Estimates, from a fitted model

For each compound: ML-estimated elastic constant C33 [GPa]; ML-estimated heat of formation [eV per atom]; ML-estimated Young's modulus [GPa]; ML-estimated mean atomic volume [Å³]; ML-estimated Debye temperature [K]
As5Sn3: 73, -0.08, 71, 23.6, 234
B2CoMn4Si: 270, -0.38, 274, 10.09, 581
B2Si: 350, -0.11, 321, 10.43, 1032
Cd0.9Zn0.1Se [P6_3mc, #186]: 90, -0.74, 44.9, 27.5, 189
Br0.95Cl0.05: 24, -0.06, 12.3, 33.1, 117
Ag2Al2CdTe5: 63, -0.44, 43.2, 30.0, 171
RbSb3: 26, -0.23, 20.3, 39.2, 137
Cr2NaO8Rb3: 58, -2.1, 38.3, 17.32, 271
AsInS4: 39, -0.35, 29.2, 24.7, 203
MgO3Y: 270, -3.3, 208, 11.53, 586
O4SnZr: 330, -2.9, 234, 11.81, 551
CaMn2: 100, 0.02, 78, 19.79, 328
Ba4FeI3F8: 42, -3.2, 39.4, 22.6, 195
S2Se: 60, 0.00, 18.9, 25.9, 164
B2Eu: 230, -0.45, 194, 13.30, 434
Sr0.13La1.87CuO4: 260, -2.9, 184, 13.74, 416